crystal; symmetry; functional; result
Co2GeHf; I4/mmm; ML-DFT-r2SCAN; interband ε2 (1.25 eV) 20.2
AsK3Se3; P2_13; ML-r2SCAN+rVV10; vibrational free energy (100 K) 13.4 meV/atom
Sn4SrZn; Immm; ML-DFT-r2SCAN; formation energy with spin-orbit coupling -0.22 eV/atom
Sb2Se2Te; P321; ML-r2SCAN+rVV10; density 5.90 g/cm³